Estimated by a model fitted to DFT

{"formula": "hcp titanium", "case": "V_Ti-mediated N_Ti diffusion", "xc": "ML-predicted DFT-r2SCAN", "migration barrier [eV]": 1.54}
{"formula": "theta-aluminium oxide", "sg": "C2/m", "case": "C–O defect pair (CO–OAl)", "xc": "estimated DFT-HSE06", "binding energy of the complex (Fermi level in the middle of the gap, isolated defects minus complex) [eV]": 4.35}
{"formula": "A-lanthanum(III) oxide", "case": "F–Na defect pair (Fᵢ–Naᵢ)", "xc": "ML-predicted DFT-HSE06", "binding energy of the complex (Fᵢ (q = -1) + Naᵢ (q = -1) ⇌ (Fᵢ-Naᵢ) (q = -2), isolated defects minus complex) [eV]": 0.23}
{"formula": "alpha-quartz germanium oxide", "sg": "P3₁21", "case": "vacancy–Ni defect pair (V_O–Niᵢ)", "xc": "surrogate DFT-HSE06", "binding energy of the complex (Fermi level in the middle of the gap, isolated defects minus complex) [eV]": 0.8}